Surrogate-model predictions

Calculations on a defect pair of Be incorporated on the Al sublattice and Br incorporated on the O sublattice in rhombohedral perovskite lanthanum aluminate with estimated HSE yield a binding energy E$_b$ (positive = bound) for (Be$_\text{Al}$-Br$_\text{O}$)$^{••••}$ formed from Be$_\text{Al}^{•}$ + Br$_\text{O}^{•••}$ of 1.56 eV. Calculations on a defect pair of a Cu interstitial and a Cu interstitial in diamond cubic silicon [Fd$\bar{3}$m, cubic] with ML-estimated HSE yield a binding energy E$_b$ (positive = bound) for E$_F$ = E$_v$ + E$_g$/2 of -0.19 eV. Calculations on N on O's site next to a vacancy of Hf in monoclinic HfO2 [P21/c] with ML-predicted HSE yield a binding energy E$_b$ (positive = bound) for Fermi level at the host's own trapped hole's level of 3.74 eV. With ML-predicted HSE, we obtain for a defect pair of Na incorporated on the Cu sublattice and a Ni interstitial in cuprite cuprous oxide a binding energy E$_b$ (positive = bound) for p-type limit, E$_F$ = E$_v$ of 0.07 eV. With ML-predicted HSE, we obtain for a defect pair of O incorporated on the P sublattice and a C interstitial in zinc blende gallium phosphide [F$\bar{4}$3m, cubic] a binding energy E$_b$ (positive = bound) for (O$_\text{P}$-C$_\text{i}$)$^{•}$ formed from O$_\text{P}^{•}$ + C$_\text{i}^{×}$ of 1.54 eV. Calculations on a defect pair of Al incorporated on the Ge sublattice and Zn incorporated on the Ge sublattice in zinc blende SiGe [F$\bar{4}$3m, cubic] (ordered alloy structure) with ML-HSE yield a binding energy E$_b$ (positive = bound) for neutral defects of 0.01 eV. With ML-HSE, we obtain for a defect pair of a H interstitial and a K interstitial in ceria (CeO$_2$) [Fm$\bar{3}$m, cubic] a binding energy E$_b$ (positive = bound) for E$_F$ = E$_v$ + E$_g$/2 of 0.13 eV. Calculations on Mg on Zr's site next to Zn on Zr's site in HfZrO4 [Pc] (an ordered alloy) with estimated HSE yield a binding energy E$_b$ (positive = bound) for (Mg$_\text{Zr}$-Zn$_\text{Zr}$)′ formed from Mg$_\text{Zr}^{×}$ + Zn$_\text{Zr}$′ of 1.25 eV. Calculations on As on B's site next to La on B's site in BN [F-43m] with ML-HSE yield a binding energy E$_b$ (positive = bound) for p-type limit, E$_F$ = E$_v$ of -0.66 eV. Calculations on a defect pair of Ga incorporated on the C sublattice and a Cl interstitial in 4H-silicon carbide with ML-HSE yield a binding energy E$_b$ (positive = bound) for (Ga$_\text{C}$-Cl$_\text{i}$)$^{••}$ formed from Ga$_\text{C}^{•}$ + Cl$_\text{i}^{•}$ of 0.58 eV. Calculations on a defect pair of In incorporated on the Zr sublattice and a Mn interstitial in monoclinic zirconia [P2$_1$/c, monoclinic] with estimated HSE yield a binding energy E$_b$ (positive = bound) for (In$_\text{Zr}$-Mn$_\text{i}$)$^{×}$ formed from In$_\text{Zr}$′ + Mn$_\text{i}^{•}$ of 0.53 eV. With ML-HSE, we obtain for a defect pair of Be incorporated on the Ga sublattice and Sr incorporated on the Ga sublattice in monoclinic gallium oxide a binding energy E$_b$ (positive = bound) for neutral defects of 1.29 eV.